According to ML-r²SCAN, Ba12FeSnRu3O29 (No. 189) has a lead of parallel spins over the best other order of -3 meV per magnetic atom. According to ML-r²SCAN, PdSiCuGa (No. 47) has a Young's modulus of 101 GPa. At the ML-r²SCAN level, Li2TaNbO6 (R3) shows a hole density of states mass of 8.2 m_e. At the ML-r²SCAN level, LiInSb4 (No. 62) (calculated at 300 K) shows a four phonon percent of heat carrying phonons scattering of 18.3. According to ML-r²SCAN+rVV10 shifted to the HSE06 gap, TbInSiO5 (No. 2) has a refractive index at long wavelengths of 1.84. According to ML-HSE06, Ba3Ge2B6O16 (P-1) has an estimated band gap with spin-orbit coupling of 6.41 eV. According to ML-r²SCAN+SOC, KTlFe8S10O2 (No. 140) has a valence spin splitting of 0.00 meV. According to ML-r²SCAN+rVV10 shifted to the HSE06 gap, BiScI6 (No. 5) has an onset of direct absorption at 10 per μm of 3.37 eV. At the ML-r²SCAN level, La8AuIn2 (No. 12) shows a reflectance (450 nm) of 61.2 %. At the ML-r²SCAN level, RbAg2In9 (No. 141) shows a highest plasma frequency of 4.56 eV. At the ML-r²SCAN level, Sr2AgAl7 (P4mm) shows a reflectance (633 nm) of 59.1 %. According to ML-r²SCAN, TaAl4Cr2Ga2Ni3 (P4/mmm) has a largest spin moment within a sphere of 2.64 μB. According to ML-r²SCAN, La10Bi3Te3 (P-62m) has a bulk over shear modulus of 1.86. According to ML-r²SCAN, LaZr8In3Sb2F6 (No. 1) has an interband ε2 (0.5 eV) of 21.8. According to ML-r²SCAN shifted to the HSE06 gap, Ba4Sr3Co3Hg2F27 (P2) has an efficiency of an ideal solar cell 0.5 μm thick by direct absorption of 0.1 %. At the ML-r²SCAN+rVV10 with HSE06 band edges level, Cc Cu2SnS3(010) on Fd-3m Ge(110), fit 4 shows a conduction offset (film less substrate) of -0.51 eV.